Estimates, from a fitted model

# ML-estimated energy gap [eV]; ML-estimated formation enthalpy [eV/atom]; ML-estimated melting temperature [K]; ML-estimated Young's modulus [GPa]
Ba3In2P4 1.3 -1.0 1451 62
Zn0.84Hg0.16Te 1.5 -0.51 1320 57
Ga1.95Fe0.05O3 4.5 -2.2 1949 220
Se0.06O0.94 3.4 0.09 226 15.0
AgGa0.42In0.58Se2 1.5 -0.49 1137 42.4
K0.4Cs0.6Cl 8.1 -2.3 892 20.9
Mg2Ge0.28Si0.72 0.75 -0.27 1346 108
K0.96Rb0.04LuS2 4.0 -2.1 1909 77
EuH3 [P-3c1] 2.0 -0.55 960 70
Te0.94Ti0.06O3 3.2 -1.1 1251 204
Ba2NiW4O10Cl2 1.6 -2.2 1634 109
Mo0.77W0.23S2 2.0 -1.0 1523 99
La1.92Be0.08Te3 1.0 -1.8 1792 64
CsLi3Te5Ho2 1.6 -1.4 1423 41.0
Be0.53Zn0.47O 5.3 -2.5 2014 212
Ge0.95Si0.05ClO 4.3 -1.5 550 24.1
BiPt2O4 0.60 -0.8 1462 146
Rb7TaP4 1.5 -0.58 1026 19.9
Cd0.49Zn0.51Te 1.8 -0.53 1293 48.4
Sn3P6N8O6 3.6 -1.1 1186 121
LaLi0.1Cu2.9Se3 1.3 -1.0 1336 72
MnCu2S2 1.8 -0.55 1299 83
MnAlPS 1.8 -0.9 1545 75
Rb5AgGe6Se27 1.9 -0.51 753 23.7
La2SeF3.92H0.08 4.0 -3.9 1639 103
Ta2Ni3O8 3.3 -2.2 2060 217
Ge4Sb3 0.56 -0.01 676 76
TlYS2 2.1 -1.7 1578 68
Dy3NdS6 2.3 -2.4 1914 93
RbTb2Mn6Te4Au4 0.8 -0.64 1445 61
Sr0.02Eu0.98Ga2Se4 2.2 -1.3 1297 51
CsK(PSe4)2 2.3 -0.56 726 18.0